# Surrogate-model predictions for known or invented materials (not first-principles results)

Crystal, Space group, Theory, Highest longitudinal-optic (LO) polar mode frequency [cm-1]
Sr3ZrNi5Bi6Se19, P3m1, ML-r2SCAN and PBEsol+U, 245
SrMnO2, R-3m, ML-r2SCAN+U and HSE06, 543
C5A3 (pentacalcium trialuminate), -, ML-r2SCAN, 954
orthorhombic MgAs, Pbca, ML-r2SCAN, 316